Compound; Symmetry; System; Method; Remark; Acceptor ionization energy (0/-) [eV]
tetragonal Cu2ZnSiTe4; I-42m, tetragonal; N at the Te position; ML-r2SCAN+rVV10 with HSE06 band edges; further charges may be stable; 0.02
cubic Ga7AlAs8; F-43m, cubic; O at the As position; ML-HSE06; further charges may be stable; 0.98
triclinic Li4WO5; P-1, triclinic; Nb at the W position; ML-DD-RSH-CAM; further charges may be stable; 2.36
monoclinic C16H10; P21/c, monoclinic; Al at the C position; ML-r2SCAN with HSE06 band edges; further charges may be stable; 1.84
orthorhombic V2O5; Pnma, orthorhombic; La at the vanadium position; ML-r2SCAN+rVV10 with HSE06 band edges; further charges may be stable; 2.03
trigonal Na2Pt(IO3)6; P3, trigonal; vacant Pt site; ML-r2SCAN with HSE06 band edges; further charges may be stable; 1.50
trigonal CaGeIrO6; P-31c, trigonal; C at the O position; ML-HSE06; further charges may be stable; 1.75
triclinic Ga17O21N3; P1, triclinic; F at the O position; ML-r2SCAN with HSE06 band edges; further charges may be stable; 3.70
tetragonal Na5Nd4Si4O16F; I-4, tetragonal; vacant Na site; ML-r2SCAN with HSE06 band edges; "further charges may be stable; 4f levels left out"; 1.33
tetragonal CsAgO; I4/mmm, tetragonal; vacant Ag site; ML-r2SCAN+rVV10 with HSE06 band edges; further charges may be stable; 1.18
Li2GeS3; Imm2; Li vacancy; ML-HSE06; further charges may be stable; 0.74
SrTaF7; P21/m; O on F's site; ML-HSE06; further charges may be stable; 3.73
trigonal GaAlN2; P3m1, trigonal; Si at the Al position; ML-HSE06; further charges may be stable; 4.43
zircon-type HfSiO4; -; N at the O position; ML-r2SCAN with HSE06 band edges; further charges may be stable; 2.59
anti-La2O3-type Mg3N2; -; vacant Mg site; ML-HSE06; further charges may be stable; 0.50
cubic LuCu7O12; Im-3, cubic; Rh at the Cu position; ML-r2SCAN with HSE06 band edges; further charges may be stable; 1.25
K2MnCl4·2H2O; I-42m; Mg on Mn's site; ML-HSE06; further charges may be stable; 5.33
chalcopyrite CuInTe2; -; Mg at the In position; ML-HSE06; further charges may be stable; 0.04
orthorhombic InGa2N3; Cmc21, orthorhombic; C at the N position; ML-r2SCAN with HSE06 band edges; further charges may be stable; 0.87
triclinic Na4GeO4; P-1, triclinic; N at the O position; ML-HSE06; further charges may be stable; 3.16
orthorhombic Ba5Se4S; Immm, orthorhombic; N at the Se position; ML-HSE06; further charges may be stable; 1.87
tetragonal Cd2GeSiP4; I-4, tetragonal; As at the Si position; ML-HSE06; further charges may be stable; 1.73
monoclinic BaMnS3; C2/c, monoclinic; vacant Mn site; ML-HSE06; further charges may be stable; 0.72
orthorhombic Ca3InAs3; Pnma, orthorhombic; In-on-As antisite defect; ML-HSE06; further charges may be stable; 0.58
ScAlSiO5; P-1; Si vacancy; ML-r2SCAN with HSE06 band edges; further charges may be stable; 2.35
tetragonal InGaN2; I-42d, tetragonal; Ni at the Ga position; ML-r2SCAN with HSE06 band edges; further charges may be stable; 1.52
Cd2GeSiAs4; I-4; Al on Si's site; ML-r2SCAN+rVV10 with HSE06 band edges; further charges may be stable; 0.01
rhombohedral Bi2TeSe2; R-3m, rhombohedral; Pb at the Bi position; ML-DD-RSH-CAM; further charges may be stable; 0.00
tetragonal AgCuInGaTe4; I-4, tetragonal; Mg at the In position; ML-r2SCAN+rVV10 with HSE06 band edges; further charges may be stable; 0.03
In2HfI4Br2; C2/m; Hf vacancy; ML-DD-RSH-CAM; further charges may be stable; 0.86
BeP2; C2/c; O on P's site; ML-r2SCAN with HSE06 band edges; further charges may be stable; 1.01
Ba7Hf(AlO3)6; R-3; O vacancy; ML-HSE06; further charges may be stable; 5.59